Q: What does ML-r2SCAN+U give for Ir and Ru on each other's sites in RuIrO5 (P21/c) (charge: 0)?
A: The ΔE for site exchange of a nearby atom pair is 0.04 eV.

Task: estimate the ML-HSE06 result for NdMoO<sub>4</sub>Cl (C2/m, #12) (remark: 4f levels left out).
Answer: estimated band-gap energy 3.86 eV

Task: estimate the ML-DD-RSH-CAM result for v<sub>Ge</sub> in BaAlGeH (P3m1, #156) (remark: further charges may be stable).
Answer: (0/-1) defect level above the top of the valence band 0.99 eV

Q: What does ML-r²SCAN give for Y3Fe2Zn4 (P-1)?
A: The bulk modulus B<sub>0</sub> is 75 GPa.

Q: What does ML-r2SCAN+rVV10 give for Zn2Fe4C3N6O3 (P-1)?
A: The estimated band-gap energy is 0.64 eV.

Task: estimate the ML-r²SCAN result for YIn<sub>4</sub>N<sub>5</sub> (I4/m, #87).
Answer: heat of formation -0.35 eV atom⁻¹

Task: estimate the ML-r2SCAN+U result for Mn<sub>5</sub>Sb(CO<sub>4</sub>)<sub>6</sub> (P1, #1).
Answer: effective hole mass 9.5 m_e

Q: What does ML-G0W0 with spin-orbit coupling give for HgZnSeS (R3m, #160)?
A: The estimated band-gap energy is 0.99 eV.

Task: estimate the ML-r2SCAN+U and PBEsol+U result for NiAl2Te4 (C2/m).
Answer: ε<sub>s</sub> 16.8

Q: What does ML-r2SCAN+rVV10 give for v<sub>Se</sub><sup>0</sup> in CuBSe<sub>2</sub> (P-4m2, #115) (under selenium-rich conditions)?
A: The E<sub>form</sub> is 2.18 eV.

Task: estimate the ML-r²SCAN result for K<sub>6</sub>Li<sub>4</sub>Hf<sub>3</sub>Ag<sub>2</sub>S<sub>12</sub> (Cmm2, #35) (remark: without LO-TO splitting).
Answer: maximum zone-center phonon frequency (no LO-TO splitting) 443 cm-1

Q: What does ML-HSE06 + spin-orbit coupling give for CdTe/CdSe<sub>0.5625</sub>S<sub>0.4375</sub> on MgS(001) (remark: this method failed a lab check)?
A: The hole barrier from CdTe into CdS<sub>0.4375</sub>Se<sub>0.5625</sub> is 1.33 eV.

Task: estimate the ML-r²SCAN result for FeHf<sub>7</sub>Pb<sub>8</sub>O<sub>32</sub> (I-42m, #121).
Answer: estimated band-gap energy 0.41 eV

Task: estimate the ML-r²SCAN result for melt-quenched amorphous Si<sub>24.3</sub>Sr<sub>11.7</sub>Y<sub>5.9</sub>O<sub>36</sub>N<sub>22.1</sub> (remark: a learned potential made the glass).
Answer: estimated bandgap energy with band tails included 3.28 eV

Task: estimate the ML-r2SCAN+rVV10 result for melt-quenched amorphous Si/Zn-doped Al<sub>2</sub>O<sub>3</sub> (18 cation % Si and 5 cation % Zn) (remark: a learned potential made the glass).
Answer: Young's modulus E 136 GPa

Task: estimate the ML-r2SCAN+rVV10 result for the CuZn(110)/ML MoS<sub>2</sub> contact.
Answer: unrelaxed work of separation W<sub>sep</sub> 0.66 J/m^2